Estimates, from a fitted model

Columns: ML-estimated Debye temperature [kelvins]; ML-estimated melting point [kelvin]; ML-estimated bulk modulus B [GPa]
CsTeICl₄, 122, 620, 10.8
Ti8Cu5, 393, 1300, 124
Be3P2 (P-3m1), 740, 1900, 94
Nb₂CeGe₂N, 346, 2000, 144
SnCdLi, 214, 720, 41.3
calcium tetraboride, 880, 2600, 153
CdSnSb2, 197, 680, 47.9
Sn₅Ag₂₄Te₁₈Se₂, 140, 920, 38.9
Pd₉Fe₂La₃O₁₃, 342, 1600, 177
SbO (I41md), 254, 1000, 43.1
B₂Mo₀.₂₉Nb₀.₇₁, 828, 3100, 287
Na2In2As3, 214, 1000, 33.6
MnSnIr0.53Pt0.47 (F-43m), 235, 1400, 122
Ba₀.₉₂Ni₄Sb₄.₁₂Sn₇.₈₈, 263, 1100, 83
La7Bi2Pd2 (Imm2), 154, 1300, 49.6
La₂Si₈Os, 396, 1700, 107